Properties predicted by machine learning for materials that may not exist (not first-principles results).

ML-HSE06 run on (10-12)-oriented trigonal GdCu2InO4 surface [P-3m1], from the bulk band edges finished: E_vac − E_VBM = 5.27 eV
ML-r2SCAN run on (1 1 1)-oriented tetragonal BaGeF4 surface [P4/nmm], from the bulk band edges finished: E_vac − E_VBM = 6.12 eV